Si–La–Ti–O glass (25.7 at.% Si, 5.8 at.% La, 2.7 at.% Ti and 65.7 at.% O); ML-r2SCAN with HSE06's shift (remark: a learned potential made the glass; this method failed a lab check); estimated Tauc gap: 4.95 eV
amorphous Ni57Si43 oxide; ML-r2SCAN with HSE06's shift (remark: a learned potential made the glass; this method failed a lab check); estimated Tauc gap: 4.71 eV
amorphous Ta75Pt25 oxynitride with 18% N; ML-r2SCAN with HSE06's shift (remark: a learned potential made the glass; this method failed a lab check); estimated Tauc gap: 3.55 eV
amorphous Y50Al28Hf22 oxide; ML-r2SCAN with HSE06's shift (remark: a learned potential made the glass; this method failed a lab check); estimated Tauc gap: 5.63 eV